formula; symmetry; case; method; remark; result
Tc3Ta–a-Al2O3 interface; -; -; ML-r2SCAN meta-GGA; "a learned potential made the glass; this method failed a lab check"; effective work function 4.11 eV
Na2Au; Fm-3m; -; ML-r2SCAN meta-GGA; -; electrical resistivity at 300 K 33.9 μΩ cm
Na2LiWO4; P2/m; -; ML-HSE06 hybrid DFT; -; predicted band gap 1.76 eV
MoNb9MnTa6; #127; (201) face; ML-r2SCAN meta-GGA; -; γ_surf 2.58 J/m2